# Learned estimates of DFT results for real and hypothetical materials

| Crystal | Functional | Remark | Estimated Tauc gap [eV] |
|---|---|---|---|
| a-Ti-Y-O-N (cation ratio Ti:Y = 60:40, N/(N+O) = 0.39) | ML-r²SCAN with HSE06's shift | a learned potential made the glass; this method failed a lab check | 3.3 |
| a-Zr<sub>0.44</sub>La<sub>0.39</sub>Al<sub>0.17</sub>O<sub>x</sub> | ML-r²SCAN with HSE06's shift | a learned potential made the glass; this method failed a lab check | 5.3 |
| amorphous Sb57S43 | ML-r²SCAN with HSE06's shift | a learned potential made the glass; this method failed a lab check | 0.7 |
| amorphous Si63La24B13 oxide | ML-r²SCAN with HSE06's shift | a learned potential made the glass; this method failed a lab check | 6.6 |
| a-ZrYO<sub>x</sub> (Zr:Y = 80:20) | ML-r²SCAN with HSE06's shift | a learned potential made the glass; this method failed a lab check | 5.1 |
| amorphous Ge57Ag13Te30 | ML-r²SCAN with HSE06's shift | a learned potential made the glass; this method failed a lab check | 0.3 |
| a-La<sub>0.45</sub>Si<sub>0.32</sub>Ta<sub>0.23</sub>O<sub>x</sub> | ML-r²SCAN with HSE06's shift | a learned potential made the glass; this method failed a lab check | 5.4 |
| a-La<sub>0.49</sub>Hf<sub>0.4</sub>Al<sub>0.11</sub>O<sub>x</sub> | ML-r²SCAN with HSE06's shift | a learned potential made the glass; this method failed a lab check | 5.5 |
| amorphous Ge37Se49S14 | ML-r²SCAN with HSE06's shift | a learned potential made the glass; this method failed a lab check | 1.5 |
| amorphous S48H30In22 oxide | ML-r²SCAN with HSE06's shift | a learned potential made the glass; this method failed a lab check | 5.3 |
| a-Si–Te–Se (14 at.% Si, 40 at.% Te and 46 at.% Se) | ML-r²SCAN with HSE06's shift | a learned potential made the glass; this method failed a lab check | 0.9 |
| a-HfZnTiO<sub>x</sub> (Hf:Zn:Ti = 78:12:10) | ML-r²SCAN with HSE06's shift | a learned potential made the glass; this method failed a lab check | 4.4 |
| a-Ti<sub>0.36</sub>B<sub>0.37</sub>Zr<sub>0.27</sub>O<sub>x</sub> | ML-r²SCAN with HSE06's shift | a learned potential made the glass; this method failed a lab check | 4.3 |
| a-Al-Hf-O-N (cation ratio Al:Hf = 65:35, N/(N+O) = 0.1) | ML-r²SCAN with HSE06's shift | a learned potential made the glass; this method failed a lab check | 4.9 |
| a-Si–Se–S (11 at.% Si, 28 at.% Se and 61 at.% S) | ML-r²SCAN with HSE06's shift | a learned potential made the glass; this method failed a lab check | 2.0 |
| a-Si-La-O-N (cation ratio Si:La = 93:7, N/(N+O) = 0.29) | ML-r²SCAN with HSE06's shift | a learned potential made the glass; this method failed a lab check | 5.4 |